Surrogate-model predictions

C on As's site next to interstitial Cu in zinc-blende GaAs [F-43m] was studied in ML-HSE, where its binding energy E$_{b}$ (energy released on pairing) for (C$_\text{As}$–Cu$_\text{i}$)$^{0}$ from C$_\text{As}^{-1}$ + Cu$_\text{i}^{+1}$ equals 0.53 eV.
Within estimated HSE, interstitial Cr next to interstitial Fe in diamond cubic Si [Fd-3m] is found to have a binding energy E$_{b}$ (energy released on pairing) for neutral defects of 0.56 eV.
The (W$_\text{B}$ + Ge$_\text{B}$) complex in h-boron nitride [#194] was studied in ML-HSE, where its binding energy E$_{b}$ (energy released on pairing) for E$_{F}$ at midgap equals 0.46 eV.
Within estimated HSE, the (Zn$_\text{Al}$ + C$_\text{O}$) complex in theta-aluminum oxide is found to have a binding energy E$_{b}$ (energy released on pairing) for (C$_\text{O}$–Zn$_\text{Al}$)$^{+5}$ from C$_\text{O}^{+4}$ + Zn$_\text{Al}^{+1}$ of 3.02 eV.
Within surrogate HSE, the (Y$_\text{Si}$ + Mg$_\text{Si}$) complex in sinoite (disilicon dinitride oxide) is found to have a binding energy E$_{b}$ (energy released on pairing) for (Mg$_\text{Si}$–Y$_\text{Si}$)$^{0}$ from Mg$_\text{Si}^{0}$ + Y$_\text{Si}^{0}$ of 1.4 eV.
Within estimated HSE, the (Na$_\text{Al}$ + Mg$_\text{Al}$) complex in w-aluminum nitride is found to have a binding energy E$_{b}$ (energy released on pairing) for E$_{F}$ at midgap of -1.12 eV.
The (F$_\text{C}$ + F$_\text{C}$) complex in 4H-silicon carbide was studied in estimated HSE, where its binding energy E$_{b}$ (energy released on pairing) for (F$_\text{C}$–F$_\text{C}$)$^{+4}$ from F$_\text{C}^{+1}$ + F$_\text{C}^{+3}$ equals 0.11 eV.
Within surrogate HSE, interstitial Cr next to interstitial F in monoclinic HfO2 [P21/c] is found to have a binding energy E$_{b}$ (energy released on pairing) for (Cr$_\text{i}$–F$_\text{i}$)$^{+2}$ from Cr$_\text{i}^{+3}$ + F$_\text{i}^{-1}$ of 1.09 eV.
The (Te$_\text{O}$ + Sn$_\text{Zn}$) complex in wurtzite zinc oxide [#186] was studied in surrogate HSE, where its binding energy E$_{b}$ (energy released on pairing) for E$_{F}$ at the CBM equals 0.1 eV.
B on Hf's site next to interstitial H in HfZrO4 [Pc] (an ordered alloy) was studied in ML-HSE, where its binding energy E$_{b}$ (energy released on pairing) for neutral defects equals 5.42 eV.
Within estimated HSE, the (O$_\text{i}$ + Cl$_\text{O}$) complex in c-indium(III) oxide is found to have a binding energy E$_{b}$ (energy released on pairing) for (Cl$_\text{O}$–O$_\text{i}$)$^{+2}$ from Cl$_\text{O}^{+1}$ + O$_\text{i}^{+1}$ of -0.56 eV.
The (Ge$_\text{Sn}$ + As$_\text{O}$) complex in rutile tin dioxide [#136] was studied in ML-predicted HSE, where its binding energy E$_{b}$ (energy released on pairing) for (As$_\text{O}$–Ge$_\text{Sn}$)$^{0}$ from As$_\text{O}^{0}$ + Ge$_\text{Sn}^{0}$ equals 0.65 eV.
Within ML-HSE, a vanadium interstitial defect complexed with an aluminum substitutional in diamond-cubic germanium is found to have a binding energy E$_{b}$ (energy released on pairing) for (Al$_\text{Ge}$–vanadium$_\text{i}$)$^{0}$ from Al$_\text{Ge}^{-1}$ + vanadium$_\text{i}^{+1}$ of 0.6 eV.
Within estimated HSE, S on O's site next to W on Ga's site in beta-Ga2O3 [C2/m] is found to have a binding energy E$_{b}$ (energy released on pairing) for (S$_\text{O}$–W$_\text{Ga}$)$^{+7}$ from S$_\text{O}^{+4}$ + W$_\text{Ga}^{+3}$ of -2.8 eV.
Within ML-estimated HSE, the (Co$_\text{i}$ + La$_\text{Zr}$) complex in monoclinic zirconium dioxide is found to have a binding energy E$_{b}$ (energy released on pairing) for Fermi level at the host's own trapped hole's level of 0.19 eV.
Within ML-HSE, Se on N's site next to a vacancy of N in wurtzite GaN [P63mc] is found to have a binding energy E$_{b}$ (energy released on pairing) for neutral defects of 1.23 eV.
Al on Si's site next to a vacancy of Ge in zinc-blende SiGe [F-43m] (an ordered alloy) was studied in ML-predicted HSE, where its binding energy E$_{b}$ (energy released on pairing) for neutral defects equals 0.97 eV.
Within ML-predicted HSE, the (Nb$_\text{Zr}$ + Cd$_\text{Zr}$) complex in zircon-type ZrSiO$_{4}$ is found to have a binding energy E$_{b}$ (energy released on pairing) for (Cd$_\text{Zr}$–Nb$_\text{Zr}$)$^{-2}$ from Cd$_\text{Zr}^{-2}$ + Nb$_\text{Zr}^{0}$ of 0.11 eV.
Within ML-estimated HSE, F on P's site next to Zr on Ga's site in zinc-blende GaP [F-43m] is found to have a binding energy E$_{b}$ (energy released on pairing) for (F$_\text{P}$–Zr$_\text{Ga}$)$^{+1}$ from F$_\text{P}^{0}$ + Zr$_\text{Ga}^{+1}$ of 1 eV.
Within ML-predicted HSE, Y on Be's site next to interstitial Li in wurtzite BeO [P63mc] is found to have a binding energy E$_{b}$ (energy released on pairing) for (Y$_\text{Be}$–Li$_\text{i}$)$^{+2}$ from Y$_\text{Be}^{+1}$ + Li$_\text{i}^{+1}$ of -0.55 eV.
Within ML-HSE, the (Ni$_\text{i}$ + La$_\text{Ti}$) complex in anatase titanium dioxide is found to have a binding energy E$_{b}$ (energy released on pairing) for (La$_\text{Ti}$–Ni$_\text{i}$)$^{+3}$ from La$_\text{Ti}^{+1}$ + Ni$_\text{i}^{+2}$ of -0.04 eV.
Within ML-HSE, the (Zr$_\text{Si}$ + Fe$_\text{Si}$) complex in β-silicon nitride is found to have a binding energy E$_{b}$ (energy released on pairing) for (Fe$_\text{Si}$–Zr$_\text{Si}$)$^{0}$ from Fe$_\text{Si}^{0}$ + Zr$_\text{Si}^{0}$ of 0.33 eV.
Within estimated HSE, the (N$_\text{Se}$ + Hf$_\text{W}$) complex in 2H-tungsten diselenide is found to have a binding energy E$_{b}$ (energy released on pairing) for (Hf$_\text{W}$–N$_\text{Se}$)$^{-1}$ from Hf$_\text{W}^{-1}$ + N$_\text{Se}^{0}$ of 0.54 eV.
Within ML-estimated HSE, interstitial Cl next to interstitial Cu in CaF2 [Fm-3m] is found to have a binding energy E$_{b}$ (energy released on pairing) for (Cl$_\text{i}$–Cu$_\text{i}$)$^{-2}$ from Cl$_\text{i}^{-1}$ + Cu$_\text{i}^{-1}$ of 0.06 eV.